Values estimated by a neural network for possibly hypothetical materials (not calculations):

SmPdSb2 in P4/nmm by ML-DFT-r2SCAN → resistivity ρ at 300 K 54 μΩ cm
Hf3Tl/amorphous HfO2 interface by ML-DFT-r2SCAN (remark: a learned potential made the glass; this method failed a lab check) → effective work function (EWF) 3.5 eV
F-43m CdS(110) on P212121 As2O5(110) by ML-r²SCAN+rVV10 (remark: this method failed a lab check) → interface separation energy 0.8 J/m^2
Ru(0001) on BeAl2O4(101) (olivine structure) by ML-r²SCAN+rVV10 (remark: this method failed a lab check) → work of interfacial separation per unit area 1.5 J/m^2
C4H6O7Sr in P21 by ML-r²SCAN+rVV10 → estimated energy band gap 5.2 eV
Y8O in P-3m1, No. 164 by ML-r²SCAN, quasi-harmonic to first order → average linear CTE at 300 K (r2SCAN) 10 ppm/K
amorphous SiAlScOx (Si:Al:Sc = 56:33:11) by ML-DFT-HSE06 (remark: a learned potential made the glass) → estimated bandgap energy with band tails included 5.7 eV
C15H15NSe2 in P-1, No. 2 by ML-r²SCAN+rVV10 → m_h* 6 m0